# Properties predicted by machine learning for real and hypothetical materials

Within ML-DFT-r2SCAN, amorphous SiO2/HfO2 with an oxide layer of 50% B and 50% Pa, at 3.6×10¹⁴ cations/cm² (remark: a learned potential made the glass; this method failed a lab check; the HfO2 is largely crystalline) is found to have a threshold shift of -0.238 V.

(Dy,Ge)Ox-inserted amorphous SiO₂/HfO₂ (inserted cations: 75% Dy, 25% Ge) was studied in ML-DFT-r2SCAN (remark: a learned potential made the glass; this method failed a lab check; the HfO2 is largely crystalline), where its threshold shift equals -0.312 V.

(P,Po)Ox-inserted amorphous SiO₂/HfO₂ (inserted cations: 50% P, 50% Po) was studied in ML-DFT-r2SCAN (remark: a learned potential made the glass; this method failed a lab check; the HfO2 is largely crystalline), where its threshold shift equals -1.020 V.

(Bi,B)Ox-inserted amorphous SiO₂/HfO₂ (inserted cations: 75% Bi, 25% B) was studied in ML-DFT-r2SCAN (remark: a learned potential made the glass; this method failed a lab check; the HfO2 is largely crystalline), where its threshold shift equals -0.702 V.

Within ML-DFT-r2SCAN, amorphous SiO2/HfO2 with an oxide layer of 75% Ta and 25% Sm (remark: a learned potential made the glass; this method failed a lab check; the HfO2 is largely crystalline) is found to have a threshold shift of -0.194 V.

Within ML-DFT-r2SCAN, (Po,Mg)Ox-inserted amorphous SiO₂/HfO₂ (inserted cations: 75% Po, 25% Mg) (remark: a learned potential made the glass; this method failed a lab check; the HfO2 is largely crystalline) is found to have a threshold shift of -0.782 V.

Within ML-DFT-r2SCAN, a stack with a mixed oxide of niobium (50%) and yttrium (50%) between amorphous SiO₂ and amorphous HfO₂ at a coverage of 3.6×10¹⁴ cations/cm² (remark: a learned potential made the glass; this method failed a lab check; the HfO2 is largely crystalline) is found to have a threshold shift of -0.198 V.

Within ML-DFT-r2SCAN, (Eu,Gd)Ox-inserted amorphous SiO₂/HfO₂ (inserted cations: 75% Eu, 25% Gd) (remark: a learned potential made the glass; this method failed a lab check; the HfO2 is largely crystalline) is found to have a threshold shift of -0.423 V.